# Values estimated by a neural network for real and hypothetical materials

P4/nmm HfSiS(001) on Pnma YScO3(001); ML-r²SCAN+rVV10 (remark: this method failed a lab check); W_sep: 0.79 J/m2
hexagonal PdTe(10-10)/orthorhombic Ag3Sn(001) stack, lattice match 4; ML-r²SCAN+rVV10 (remark: this method failed a lab check); W_sep: 1.16 J/m2
rhombohedral RbLaO2(0001)/tetragonal AlInAs2(001) [zincblende (100)] stack; ML-r²SCAN+rVV10 (remark: this method failed a lab check); W_sep: 0.37 J/m2
hexagonal TaB2(10-12)/cubic Co2MnAl(110) stack; ML-r²SCAN+rVV10 (remark: this method failed a lab check); W_sep: 4.21 J/m2
Pm-3m LuMg(110) on R-3 MgTiO3(0001); ML-r²SCAN+rVV10 (remark: this method failed a lab check); W_sep: 2.31 J/m2
Pm-3n Nb3Sn(110) on Cmce Bi2TeO6(010); ML-r²SCAN+rVV10 (remark: this method failed a lab check); W_sep: 4.90 J/m2
Fm-3m Rh(111) on R-3m KErTe2(10-11); ML-r²SCAN+rVV10 (remark: this method failed a lab check); W_sep: 1.41 J/m2
P63/mmc Cr2AlC(0001) on Pm-3m RuAl(100), fit 3; ML-r²SCAN+rVV10 (remark: this method failed a lab check); W_sep: 6.01 J/m2